Surrogate-model predictions for known or invented materials.

crystalline IrNb on amorphous ZrO2 with 4.5 O/nm² between them; ML-DFT (r2SCAN) (remark: a learned potential made the glass; this method failed a lab check); effective work function 4.3 eV
HfMgSe3 in P-31m, #162; ML-DFT (r2SCAN); modulus of rigidity 28 GPa